Surrogate-model predictions:

Crystal  Symmetry  Case  Functional  Remark  Result
Ba9Sr6Ag5Rh5  Cmmm  -  ML-DFT-r2SCAN  -  intraband plasma frequency 1.74 eV
CaCl2(H2O)2 homobilayer  -  -  ML-r2SCAN+rVV10  this method failed a lab check  work of separation 0.410 J/m2
tantalum (Ta)  Im-3m  Ba as a dilute alloying solute  ML-DFT-r2SCAN  -  solution energy relative to the elemental solute 5.01 eV
amorphous Hf79Ge21 oxide  -  -  ML-r2SCAN+rVV10  a learned potential made the glass  density 8.38 g cm⁻³
antifluorite Rh2P(111)/PuBr3-type DyCl3(010) stack, fit 2  -  -  ML-r2SCAN+rVV10 with HSE06 band edges  this method failed a lab check; 4f levels left out  ΦBn 0.44 eV
(211)-oriented Zr3Ge2 surface  P4/mbm  -  ML-DFT-r2SCAN  -  work function φ 3.78 eV
Be5ZnHg2Te8  P-1  -  ML-r2SCAN and r2SCAN+rVV10  -  electronic dielectric constant 8.1
monoclinic TiS3(001) grown on cubic Si(111), fit 2  -  -  ML-r2SCAN+rVV10 with HSE06 band edges  -  valence band discontinuity ΔEv (positive if higher in TiS3) 0.08 eV
84.4SiO2–15.6Ta2O5 glass (mol%)  -  -  ML-r2SCAN+rVV10  a learned potential made the glass  Young's modulus 68 GPa
Hf3N  P-31m  (0001) surface  ML-DFT-r2SCAN  -  work function φ 4.50 eV
Cu3V4S8  Cm  Cu and V on each other's sites, charge: 0  ML-DFT-r2SCAN  -  formation energy of a pair of neighbouring anti-site defects 1.03 eV
DyMn12  Im-3m  -  ML-DFT-r2SCAN  -  electrical resistivity at 300 K 86 μΩ·cm
TiNbAlB6  P-6m2  (Nb_Ti + Ti_Nb) defect complex, charge: 0  ML-DFT-r2SCAN  -  formation energy of a pair of neighbouring anti-site defects 0.00 eV
(100)-oriented Hf2SiO6 surface  Pbcn  -  ML-DFT-r2SCAN  -  r²SCAN adsorption energy of F 1.01 eV
strontium arsenide (Sr3As2)  Ia-3  O substituting for As  ML-DFT-HSE06  further charges may be stable  charge-state transition level (+/0) referenced to the VBM 1.45 eV
CZTSe (Cu2ZnSnSe4)  I-4  In substituting for Sn  ML-DFT-HSE06  further charges may be stable  charge-state transition level (+/0) referenced to the VBM 0.01 eV